| compound | space group | functional | hole Fröhlich coupling constant |
|---|---|---|---|
| triclinic CrO6Sr3 | P1 | ML-r²SCAN | 6.9 |
| monoclinic BaGeO12S3 | C2 | ML-r²SCAN | 14.8 |
| monoclinic ordered Cs0.5Rb0.5Nb3S4O4 | Pm | ML-r²SCAN | 3.10 |
| cubic AgCs2I6Y | Fm-3m | ML-r2SCAN+rVV10 and r2SCAN | 4.0 |
| cubic Mg6O8Sn | Fm-3m | ML-r²SCAN | 5.4 |
| RbDyCdTe3 | Cmcm | ML-r2SCAN+rVV10 and r2SCAN | 1.62 |
| Ra2TeSe | I-42d | ML-r²SCAN | 2.94 |
| trigonal Mo2S4Se2W | P3m1 | ML-r2SCAN+rVV10 and r2SCAN | 0.0181 |